Estimates, from a fitted model

# ML-estimated energy gap [electron volts]; ML-estimated melting point T_m [K]; ML-estimated ΔH_f [eV/atom]; ML-estimated thermal conductivity k [W/mK]; ML-estimated Debye temperature [kelvin]
AgCs2Br2Cl = 3.8, 690, -1.63, 0.281, 120
In2SiS6 = 2.9, 1200, -0.72, 1.68, 237
BiTlSrTe3Se = 0.58, 950, -0.71, 0.455, 146
RbSb7Se11 = 1.1, 850, -0.36, 0.66, 169
LiBi2.91Y0.09Cl2O4 = 3.2, 1100, -1.54, 0.90, 227
CuIn0.94Cr0.06O2 = 2.5, 1800, -1.41, 6.4, 356
MgIn2Se3.84O0.16 [I-42m] = 1.9, 1300, -0.90, 2.29, 196
Cd0.9Mg0.1O = 2.7, 1600, -1.47, 4.93, 323
Hg3Si2Se7 = 1.8, 920, -0.40, 0.63, 168
HgCl0.9Br0.1 = 3.2, 520, -0.67, 0.422, 117
InNdSe3 = 1.2, 1300, -1.41, 0.84, 218
Cu0.8028Li0.0892Ga5.503Se7.605 = 1.9, 1300, -0.75, 2.38, 241
Ba0.6Sr0.4Cu2SiSe4 = 2.5, 1300, -0.92, 0.58, 241
Cd0.44Cu1.85SnHg0.66Te0.328S3.772 = 1.0, 1100, -0.41, 1.18, 236
Ti2Gd2Se2O5 = 1.2, 1900, -3.07, 2.44, 347
Cu2Cd0.92Pd0.08GeSeS3 = 1.8, 1200, -0.48, 1.72, 274
Sr0.2Pb0.8Se = 0.69, 1400, -0.83, 0.95, 181
Ce0.96La0.04ErSe3 = 1.2, 1800, -2.14, 0.89, 230
La2PtIrO6 = 0.40, 1900, -2.30, 3.19, 329
BaCeCuTe3 = 1.3, 1400, -1.44, 0.90, 174
Li2ZrS3 = 2.6, 1400, -1.73, 1.91, 364
tellurium(II) chloride = 2.3, 480, -0.51, 1.22, 148
InP0.13Sb0.87 = 0.20, 830, -0.17, 4.41, 211
CoBi2O6 = 1.0, 1200, -1.07, 5.0, 337
Mg5RuSeS6 = 1.7, 1500, -1.33, 1.88, 357
WS0.8Se1.2 [P63/mmc] = 1.8, 1600, -0.75, 38.6, 239
Sr1.724H2.447Cl0.01I0.99 = 3.3, 1100, -1.06, 1.92, 251
ErK3I6 = 3.8, 900, -1.66, 0.62, 117
GaLi3P2 = 2.2, 1400, -0.74, 6.1, 503
MgGaBiO4 = 3.0, 1500, -2.10, 2.92, 383
AlInO3 = 4.3, 2200, -2.68, 13.7, 605
Cd0.5Zn0.84S0.5Se0.16 = 1.6, 1200, -0.57, 1.27, 240